| compound | space group | system | functional | remark | result |
|---|---|---|---|---|---|
| TiTaSb4 | P2/m | (001) surface | ML-r2SCAN+D4 | - | vacuum work function 4.81 eV |
| O4 S1 Si1 | Pna21 | - | ML-r2SCAN+rVV10 | - | electron band mass 2.49 mₑ |
| Ra4Ac2SbOsO12 | I4/mmm | at 300 K | ML-DFT-r2SCAN | - | isotope-pure lattice thermal conductivity (LTC) 1.60 W/(m K) |
| Nb2 O8 Sr3 | C2/c | (010) slab | ML-DFT-r2SCAN | - | ionization energy 4.97 eV |
| Y5Sc5Te9S6 | R3m | Te on Y's site | ML-DFT-HSE06 | further charges may be stable | E(+1/0) - E_VBM 0.37 eV |
| C3 Ga2 Hf5 | R-3m | - | ML-DFT-r2SCAN | - | bulk resistivity at room temperature 21.1 micro-ohm cm |
| Mg1 Se2 Sn1 | Pna21 | Mg_Se | ML-r2SCAN with HSE06 band edges | further charges may be stable | E(0/−1) - E_VBM 1.51 eV |
| Ag3PoTe | Pmma | (100) surface | ML-DFT-r2SCAN | - | surface formation energy 0.27 J/m² |
| potassium tetrachlorozincate | Pna21 | (010) slab, from the bulk band edges | ML-r2SCAN+rVV10 | - | ionization energy 6.94 eV |
| PbTi0.5Hf0.5O3/SrZrO3, (001) orientation, at the in-plane lattice constant of PbHf0.25Sn0.75O3 | - | - | an ML model of a dielectric-dependent hybrid + SOC | this method failed a lab check | valence band offset (PbHf0.5Ti0.5O3 relative to SrZrO3) 1.30 eV |
| amorphous Ga52W48 oxynitride with 20% N | - | - | ML-r2SCAN+rVV10 | a learned potential made the glass | formation energy E_f -1.83 eV atom⁻¹ |
| Bi6 O12 W1 | R-3 | V_W^0, W-rich conditions | ML-DFT-r2SCAN | - | E_f 13.42 eV |
| KMoPaO6 | Ima2 | - | ML-DFT-r2SCAN | - | estimated band gap 2.93 eV |
| La4 S1 Sn1 Te2 | P6/mmm | - | ML-r2SCAN+rVV10 | - | bare plasma frequency ω_pl 2.44 eV |
| CrNb gate on amorphous Al2O3 | - | - | ML-DFT-r2SCAN | a learned potential made the glass; this method failed a lab check | EWF 3.85 eV |
| Y in Cu at 400 K | - | - | ML-DFT-r2SCAN | - | intergranular segregation free energy -1.47 eV |
| Zr2Rh on Si(111) | - | - | ML-DFT-r2SCAN | - | interfacial energy per unit area (γ_int) -0.66 J/m² |
| AuGa–diamond(110) interface | - | - | ML-DFT-r2SCAN | - | interfacial energy per unit area (γ_int) 4.05 J/m² |
| Al4 Mn3 Pd1 | Pmmm | - | ML-DFT-r2SCAN | - | bare plasma frequency ω_pl 3.35 eV |
| InN/In0.0625Al0.875Ga0.0625N, (10−10) orientation, at the in-plane lattice constant of Al0.54Ga0.46N | - | - | ML-HSE06 + SOC | this method failed a lab check | valence band offset (InN relative to In0.0625Al0.875Ga0.0625N) 1.42 eV |
| a-(HfO2)0.96(SiO2)0.04 | - | - | ML-DFT-r2SCAN | a learned potential made the glass | low-frequency dielectric constant 18.5 |
| Ba3 Ni2 O9 Pd1 | I-42m | - | ML-r2SCAN+U | - | estimated band gap 0.81 eV |
| AgSb8Sc7(BO3)16 | P-1 | - | ML-DFT-r2SCAN | - | shear modulus 47.5 GPa |
| indium nitride | P63mc | Sn_In, optimal growth conditions for forming the defect | ML-r2SCAN with HSE06 band edges | further charges may be stable | defect formation enthalpy with the Fermi energy at midgap -0.87 eV |
| Au(111) (Fm-3m) on a Ru(10-10) (P63/mmc) substrate, lattice match 3 | - | - | ML-r2SCAN+rVV10 | this method failed a lab check | work of separation (WoS) 3.43 J/m² |
| Rb8PdI6 | Fm-3m | - | ML-DFT-HSE06 | - | estimated band gap 1.76 eV |
| Co3Nb gate on amorphous HfO2, with 7 interfacial O atoms per nm² | - | - | ML-DFT-r2SCAN | a learned potential made the glass; this method failed a lab check | EWF 4.72 eV |
| Pm-3m ScRh3(110) on P42/nmc HfO2(101), fit 2 | - | - | ML-r2SCAN+rVV10 with HSE06 band edges | this method failed a lab check | electron injection barrier 2.45 eV |
| ordered K0.4Na0.6VO3 | I4/m | - | ML-r2SCAN+rVV10 | - | estimated band gap 3.07 eV |
| Os(0001) coating on CaZrO3(001) | - | - | ML-r2SCAN+rVV10 | this method failed a lab check | interfacial cleavage energy 1.65 J/m² |
| Ca1 Hf1 Se3 | Pnma | Er_Ca, optimal growth conditions for forming the defect | ML-r2SCAN with HSE06 band edges | further charges may be stable | defect formation enthalpy with the Fermi energy at midgap -0.51 eV |
| tungsten | Im-3m | dilute Nb impurity | ML-DFT-r2SCAN | - | enthalpy of solution from the pure element -0.31 eV |